Mg$_{4}$RhPd (I422)
functional: ML-r2SCAN
smallest principal plasma frequency: 4.54 eV

LiAuO (I4/mmm)
functional: ML-r2SCAN + spin-orbit coupling
spin splitting ΔE$_{VB}$: 0.00 meV

C21H15TeCa6 (R3)
functional: ML-r2SCAN+rVV10
density-of-states mass of conduction electrons: 4.0 m_e

LaRhBr6 (C2)
functional: ML-r2SCAN+rVV10 shifted to the HSE06 gap
photon energy hν at the 10 per micron onset of direct absorption: 3.30 eV

Mo4AlGe (I422)
functional: ML-r2SCAN
volume-normalized absorption cross section of a small nanosphere in water (400–700 nm): 9.7 μm²/μm³

Mg$_{3}$PdCu$_{2}$ (P4/mmm)
functional: ML-r2SCAN
ε$_{2}$^inter(0.5 eV): 69

ZrNiPb (Pnma)
functional: ML-r2SCAN
J$_{s}$: 0.021 T

La$_{3}$FeGaTe$_{7}$ (P6$_{3}$)
functional: ML-r2SCAN and HSE06
total IR intensity: 2964 km/mol

Ge$_{2}$MnS$_{4}$ (C2/m), at 300 K
functional: ML-r2SCAN
phonon thermal diffusivity D$_{ph}$: 1.40 mm²/s

Cu$_{2}$Cd$_{3}$Cl$_{8}$ (C2/m)
functional: ML-r2SCAN + spin-orbit coupling
r2SCAN band gap with spin-orbit coupling: 1.73 eV

AgInI$_{4}$ (I$\bar{4}$)
functional: ML-r2SCAN+rVV10 shifted to the HSE06 gap
index of refraction at 589 nm: 2.28

Ag3Zn2TiO6 (C2/m)
functional: ML-r2SCAN
Debye temperature from the mean phonon frequency: 542 K